Rough figures, taken from calculations and perturbed at random

[approximate HSE06] monoclinic HfO2, Si_Hf-F_i pair (remark: some electrons of Si_Hf–F_i(-3) may be the host's own; Si_Hf–F_i can rearrange into a lower defect; some electrons of Si_Hf(-2) may be the host's own; F_i can rearrange into a lower defect): pair binding energy (Si_Hf(-2) + F_i(-1) → Si_Hf–F_i(-3)) = 0.27 eV
[approximate HSE06] 4H-SiC, Al substituting for Si adjacent to vanadium substituting for Si: Eb (positive means attraction) for Al_Si^{1-} + vanadium_Si^{1+} -> (Al_Si-vanadium_Si)^{0} = 0.89 eV